## Gd4MgFe4ON2 in P3m1
ML-DFT-r2SCAN results
Young's modulus: 138 GPa

## CrCu5S2 in I4/mmm
ML-r2SCAN+D4 results
Young's modulus: 75 GPa

## Y24V2O41 in C2
ML-DFT-r2SCAN results
Young's modulus: 162 GPa

## SmGeN3 in P6/mmm
ML-DFT-r2SCAN results
Young's modulus: 187 GPa

## Ba5Ti8Sn3O24 in Pmm2
ML-DFT-r2SCAN results
Young's modulus: 130 GPa

## HfMgSi in Pnma
ML-DFT-r2SCAN results
Young's modulus: 173 GPa

## TlKCaCl4 in Pnma
ML-DFT-r2SCAN results
Young's modulus: 22 GPa

## Y3HfGa12 in P4/mmm
ML-DFT-PBEsol results
Young's modulus: 101 GPa